Estimates, from a fitted model

# ML-estimated Debye temperature Θ_D [K]; ML-estimated thermal conductivity λ [W/(m K)]; ML-estimated melting point T_m [K]
LaSr0.66Ba0.34NiO4 is 378 3.1 1820
LaPd3Au is 234 36 1647
tetragonal TbPdSi3 (I4mm) is 382 21 1526
CsV2I2O10H3 is 245 1.1 718
TiSbRh is 332 14 1792
tetragonal Sr2CuTe0.94W0.06O6 (I4/m) is 390 2.8 1711
monoclinic Nb0.04V1.96Ni0.85Se4 (C2/m) is 272 2.4 1313
Gd2Sn5Pt3 is 223 13 1594
HfSbIr is 274 7.5 2255
Gd3ZrCo3O11 is 474 2.8 2027
Si2Au is 321 16 1078
Mn0.55Zn3.45 is 330 26 913
Co0.56Ru0.44Si is 532 6.1 1623
Ca2In2Se5 is 201 1.2 1314
La3Ni13.51B1.49 is 362 21 1555
LuPtNb is 233 14 2069